These calculated values have been blurred a little, so none is exact.

Applied to the cubic GaAs(110)/triclinic Te3SeO8(001) interface, approximate r2SCAN+rVV10 with HSE06 band edges gives the conduction band offset of GaAs with respect to Te3SeO8 as about -0.56 eV.
For the orthorhombic BaZnOS(010)/orthorhombic perovskite BaTiO3(100) interface, we find the approximate r2SCAN+rVV10 with HSE06 band edges conduction band offset of BaZnOS with respect to BaTiO3 to be 0.90 eV.
Turning to the chalcopyrite-type ZnSnSb2(110)/trigonal BaSb2O6(10-11) interface, the approximate r2SCAN+rVV10 with HSE06 band edges conduction band offset of ZnSnSb2 with respect to BaSb2O6 amounts to -1.03 eV.
The approximate r2SCAN+rVV10 with HSE06 band edges data give the conduction band offset of BeS with respect to HfO2 for the cubic BeS(110)/t-HfO2(001) interface as about 0.2 eV.
System: the cubic SiC2N4(100)/tetragonal Ba3In2O6(001) interface; functional: approximate r2SCAN+rVV10 with HSE06 band edges; conduction band offset of SiC2N4 with respect to Ba3In2O6: about 2.04 eV.
The conduction band offset of BaTiO3 with respect to BaCu2O2 that approximate r2SCAN+rVV10 with HSE06 band edges assigns to the tetragonal BaTiO3(100)/tetragonal BaCu2O2(001) interface is 0.5 eV.
This section concerns the rhombohedral AgInO2(01-12)/hexagonal ScAl3C3(10-14) interface, whose conduction band offset of AgInO2 with respect to ScAl3C3 in approximate r2SCAN+rVV10 with HSE06 band edges is about -0.42 eV.
For the cuprite Cu2O(110)/orthorhombic SnS(100) interface, we find the approximate r2SCAN+rVV10 with HSE06 band edges conduction band offset of Cu2O with respect to SnS to be 0.61 eV.
Approximate r2SCAN+rVV10 with HSE06 band edges conduction band offset of HfPdSn with respect to Bi2OS2 for F-43m HfPdSn(100) on P4/nmm Bi2OS2(001): 0.30 eV.
Modelling the trigonal La2O3(0001)/cubic PbSe(111) interface with approximate r2SCAN+rVV10 with HSE06 band edges, one finds that the conduction band offset of La2O3 with respect to PbSe is about 1.95 eV.
In the approximate r2SCAN+rVV10 with HSE06 band edges description of the orthorhombic K2PtS2(011)/tetragonal Cu2ZnGeSe4(001) interface, the conduction band offset of K2PtS2 with respect to Cu2ZnGeSe4 is about 1.2 eV.
Property: conduction band offset of SiO2 with respect to GaP; system: the SiO2(001) [I-42d]/cubic GaP(100) interface; approximate r2SCAN+rVV10 with HSE06 band edges value: 2.05 eV.
Approximate r2SCAN+rVV10 with HSE06 band edges | the orthorhombic GeS(100)/rhombohedral YI3(0001) interface | conduction band offset of GeS with respect to YI3 | -0.5 eV
The approximate r2SCAN+rVV10 with HSE06 band edges data give the conduction band offset of Sr4As2O with respect to Mg3P2 for the tetragonal Sr4As2O(001)/cubic Mg3P2(110) interface as about 0.51 eV.
Approximate r2SCAN+rVV10 with HSE06 band edges | the rhombohedral Bi2Te3(0001)/hexagonal PbI2(0001) [4H polytype] interface | conduction band offset of Bi2Te3 with respect to PbI2 | about -0.52 eV
Approximate r2SCAN+rVV10 with HSE06 band edges | the hexagonal CdSe(10-10)/cubic BaZrO3(100) interface | conduction band offset of CdSe with respect to BaZrO3 | -1.90 eV
